# Learned estimates of DFT results for materials that may not exist

With ML-r2SCAN meta-GGA, we obtain for Rb5TiMoAs2S9 (space group No. 8) an E_f of -1.10 eV per atom.
With ML-r2SCAN meta-GGA, we obtain for a-HfSiO4 with a crystalline Ir3Ru metal gate (remark: a learned potential made the glass; this method failed a lab check) an effective metal work function of 5.29 eV.